ML-r2SCAN meta-GGA predicts that La2NiPdP2 [P-6m2] has a solar energy absorption of an opaque layer of 55.8 %.